Learned estimates of DFT results for real and hypothetical materials (not first-principles results).

ML-r²SCAN+rVV10 with HSE06 band edges run on single-layer PdSe2 on a TaN (110) electrode (remark: this method failed a lab check) finished: electron barrier = 1.19 eV
ML-r2SCAN run on (311) Pt2SnBi surface in P4/mmm, tetragonal finished: work function = 4.30 eV
ML-r2SCAN run on La4Ga3Cu in Pmm2, orthorhombic finished: energy of formation = -0.53 eV/atom
ML-HSE06 + SOC run on In0.3125Ga0.6875As0.375Sb0.625/Al0.9375Ga0.0625Sb on InAs(001) (remark: this method failed a lab check) finished: hole barrier from the first layer into the second = 0.24 eV
ML-r²SCAN+rVV10 with HSE06 band edges run on NiAl (110)–Li3PO4 (110) (lithiophosphate type) interface finished: electron barrier = 4.49 eV
ML-r²SCAN+rVV10 with HSE06 band edges run on monolayer HfS2 on Bi(0001) (remark: this method failed a lab check) finished: electron barrier = 0.23 eV
ML-r2SCAN run on Sr6MoS2N5 in P-3, trigonal finished: hole mass = 7.1 m_e
ML-HSE06 run on CuNiWO5 in C2/c, monoclinic finished: predicted band gap = 2.90 eV
ML-r2SCAN run on La3Ir3O11 in Pn-3 finished: bulk modulus = 163 GPa
ML-r²SCAN+U run on (001) Cd11V6O26 surface in P-1, triclinic finished: ionization energy = 6.69 eV
an ML model of a learned potential run on non-crystalline Ti/Ta-doped SiO2 (16 cation % Ti and 8 cation % Ta) finished: density = 2.71 g/cm³
ML-r2SCAN run on amorphous SiO2/HfO2 stack with a layer of molybdenum oxide at a cation areal density of 3.6×10¹⁴ cm⁻² (remark: a learned potential made the glass; this method failed a lab check; the HfO2 is largely crystalline) finished: threshold shift = -0.245 V
ML-HSE06 run on MgIn2S4 in Fd-3m, S on In's site (remark: further charges may be stable) finished: transition level above valence band (0/-1) = 1.76 eV
ML-r2SCAN run on β-Ga2O3 (001) with a TiPt3 overlayer finished: interface energy = 0.82 J/m²
ML-r²SCAN+rVV10 with HSE06 band edges run on single-layer Sb2Te3 on a Rh (111) electrode (remark: this method failed a lab check) finished: electron barrier = -0.15 eV
ML-r²SCAN, quasi-harmonic to first order run on Lu3Pd20P6 in Fm-3m finished: mean linear thermal expansion at 300 K by r2SCAN = 13.5 10⁻⁶/K
ML-r²SCAN+rVV10 with HSE06 band edges run on P-62m Pd2Si(10-10) on I-42d ZnGeP2(110) (remark: this method failed a lab check) finished: electron barrier = 1.20 eV
ML-r2SCAN run on ZrP2N4 in C2, monoclinic finished: mean electron mass = 1.01 m_e
ML-r²SCAN+rVV10 run on single-layer MoSSe (Se side down) on a Sb (0001) electrode finished: unrelaxed work of separation = 0.24 J/m²
an ML model of the study of adsorption in HSE06 (starting from r²SCAN's structures) run on (100) AgAsS surface in Pnma, orthorhombic finished: adsorption energy of H by HSE06 = 0.67 eV
ML-r²SCAN+rVV10 run on GeOsSe in P2_1/c, monoclinic finished: mean electron mass = 0.73 m_e
ML-r²SCAN+rVV10 with HSE06 band edges run on single-layer WSSe (S side down) on a VN (100) electrode (remark: this method failed a lab check) finished: electron barrier = 0.24 eV
ML-r²SCAN+rVV10 run on MgTe in P63mc, (10-10) surface finished: surface energy = 0.44 J/m2
ML-HSE06 run on AgCdBBr6 in R3 finished: predicted band gap = 3.56 eV
an ML model of a learned potential run on (SiO2)0.817(La2O3)0.148(Ta2O5)0.036 glass finished: density = 3.61 g/cm³
ML-r²SCAN with HSE06 band edges run on CdZnTe2 (001) with a HfGa2 overlayer (remark: this method failed a lab check) finished: electron barrier = 0.73 eV
ML-r²SCAN+rVV10 run on (Ta2O5)0.399(GeO2)0.336(SiO2)0.266 glass (remark: a learned potential made the glass) finished: formation energy = -2.72 eV/atom
ML-r2SCAN run on Mn4Co6Ni7Sn2Pt4 in Cmmm, orthorhombic finished: shear modulus = 84 GPa
ML-r2SCAN run on BaZr(PO4)2 in C2/m, monoclinic, neutral missing O atom, μ_O at the O-rich limit finished: defect formation energy = 4.71 eV
ML-r2SCAN run on La4O2Cu in R-3m, rhombohedral finished: bulk modulus = 60 GPa
ML-r²SCAN+U run on (001) BaCr2(V2O7)2 surface in P-1, triclinic, from the bulk band edges finished: ionization energy = 5.89 eV
ML-r2SCAN run on CdTe (110) with a VSb2 overlayer finished: interface energy = 0.74 J/m²